Estimates, from a fitted model

# ML-estimated Young's modulus [GPa]; ML-estimated volume per atom [Å³]; ML-estimated thermal conductivity k [W/(m K)]; ML-estimated formation enthalpy [eV per atom]
Ge0.85Sn0.15N0.97: 164 13.80 11 -0.11
Nb2NS: 241 13.49 19 -1.13
MnCN2: 84 11.88 9 -0.21
CdB1.9C0.1: 211 10.87 19 0.08
LuO2: 210 12.09 6.8 -3.35
CeFe1.39Al10.61: 151 16.87 8 -0.28
Fe2.8B0.05O4: 209 10.04 9 -1.71
AlIr4: 386 14.03 25 -0.37
Sr3Bi2: 43.6 38.3 1.0 -0.99
Dy2Ge2S7 (C2/m): 62 23.4 1.6 -1.30
Co0.48Ni1.52Zn11: 134 13.78 45 -0.17
K3Y5Al3V3O21: 142 13.25 2.7 -3.23
Er3TaSb5: 106 24.7 8 -0.85
Hf0.4Zr0.6B2: 532 10.02 110 -1.09
YHo2NbO7: 203 13.10 0.9 -3.67
Nb3Fe (Pm-3n): 222 16.23 19 -0.06
Zr0.9Y0.1O1.926: 215 11.64 2.9 -3.80
Co5Ge3: 203 12.10 8 -0.20
Os0.98Mn0.02: 642 14.04 90 -0.03
GeO1.92S0.08: 87 13.47 12 -1.91
H4PbSe4 (Cmcm): 16.9 20.3 0.9 -0.14
Rb2Si3PdO9: 88 14.79 2.8 -2.49
CrCoPd: 209 12.99 25 -0.01
Cr3.97V0.03As3 (Cm): 145 15.07 3.1 -0.28